{"formula": "ordered SnTe0.875Se0.125", "sg": "Pmma", "case": "nitrogen substitutional on tellurium", "xc": "ML-r2SCAN+rVV10 with HSE06 band edges", "remark": "further charges may be stable", "transition level above valence band (0/-1) [eV]": 0.00}
{"formula": "Dy2MnMoO6", "sg": "P2_1/c", "xc": "ML-r2SCAN+U", "formation energy [eV per atom]": -3.03}
{"formula": "Sr2YNbO6 (strontium yttrium niobate)", "sg": "Fm-3m", "case": "(110) facet, from the bulk band edges", "xc": "ML-HSE06", "ionization potential [eV]": 6.62}
{"formula": "(0001)-oriented Os3Si2 surface", "sg": "R-3m", "xc": "ML-r2SCAN", "work function [eV]": 5.14}
{"formula": "cubic SrZrO3(110)/tetragonal Ba4As2O(001) heterostructure", "xc": "ML-r2SCAN+rVV10 with HSE06 band edges", "valence offset (film less substrate) [eV]": -3.30}
{"formula": "(110)-oriented La4Y3Li surface", "sg": "Pmm2", "xc": "ML-r2SCAN", "surface energy [J/m²]": 0.81}
{"formula": "Rb3ZrOF5", "sg": "I4mm", "xc": "ML-r2SCAN", "predicted band gap [eV]": 5.16}
{"formula": "LiNdW2O8", "sg": "C2/m", "xc": "ML-r2SCAN", "mean electron effective mass [electron masses]": 3.8}